Compound & Symmetry & Method & Result \\
\hline
Y4Rh & Cmce & ML-r²SCAN & total magnetic moment per atom 0.122 μ_B/atom \\
Ga₃IrIn₃ & Cmcm, #63 & ML-r²SCAN & abs. cross section per particle volume (small sphere in water, 400–700 nm) 10.4 μm²/μm³ \\
R-3m GeSb2Te4(0001) on F-43m AlAs(100) & - & ML-r²SCAN+rVV10 with HSE06 band edges & barrier height for electrons going from AlAs to GeSb₂Te₄ -1.42 eV \\
Y8Si5As & I-4 & ML-r²SCAN & universal anisotropy factor A_U 0.276 \\
Rh5Mg4Zn & P4/mmm & ML-r²SCAN & reflectance R(λ_dip) 45.9 % \\
Sn₄Ir₄Y & P4₂/n, #86 & ML-r²SCAN & real part of the dielectric constant at a wavelength of 633 nm 8.6 \\
P₁₂H₂₆N₂O₁₀ & P1, #1 & ML-r²SCAN+rVV10 & ΔE to next CB 0.33 eV \\
ZrNi4 & Imma & ML-r²SCAN & Fermi-level density of states g(E_F) in the presence of SOC 0.478 per eV per atom \\
Ag₇TlMn₂Te₆ & Cmcm, #63 & ML-r²SCAN & real part of the dielectric constant at a wavelength of 633 nm 13.8 \\
V₅B₃MoH₆O₂₃ & P4̄, #81 & ML-r²SCAN+rVV10 & volume 11.4 Å³/atom \\
Zn₆Fe₆Mg & Immm, #71 & ML-r²SCAN & lowest energy among non-FM spin configurations, referenced to FM 17 meV per magnetic atom \\
BeAg₂GeTe₄ & I4̄, #82 & ML-DD-r²SCANH with spin-orbit coupling & difference between the lowest direct and fundamental band gaps (E_dir − E_g) in DD-r2SCANH 0.155 eV \\